Machine-learning estimates, not calculations

| Compound | Theory | Ideal work of separation [J/m2] |
|---|---|---|
| I41/amd Sn(100) on P21/m Pt6Si5(001) | ML-estimated r2SCAN+rVV10 | 2.07 |